Crystal	Symmetry	Method	Density [g/cm³]
orthorhombic InRhIr$_2$	Cmcm	ML-DFT (r2SCAN)	16
triclinic PtAuSn$_3$	P$\bar{1}$	ML-DFT (r2SCAN)	11